Rough figures, taken from calculations and perturbed at random

Formula  Symmetry  Case  Functional  E_mig within the (0 0 1) plane [eV]
SiC  P63mc  Ni migration by the interstitial mechanism, 4H, charge 0  approximate DFT-HSE06  1.94